Estimated by a model fitted to DFT

According to estimated r2SCAN, the La interstitial carrying total charge +3 in rhombohedral YOF has a migration energy of 2.47 eV.